## VMn$_3$B$_2$ (vanadium manganese boride) in P6/mmm, no. 191
ML-r²SCAN results
spin polarization P of the electric current: 25 %

## BaFeRuGe$_2$ (barium iron ruthenium germanide) in I$\bar{4}$m2, no. 119
ML-r²SCAN results
spin polarization P of the electric current: 14 %

## Sr6Y4Al5Cu5 in P21/m
ML-r2SCAN+rVV10 results
spin polarization P of the electric current: -2 %

## PuB2 in P6/mmm
ML-r²SCAN results
spin polarization P of the electric current: -17 %